Machine-learning estimates, not calculations

1. theta-alumina, vacancy–Ag complex (V_Al–Ag_Al): surrogate HSE06 (remark: shallow levels aren't counted) (−3/−4) level relative to the valence band maximum 3.21 eV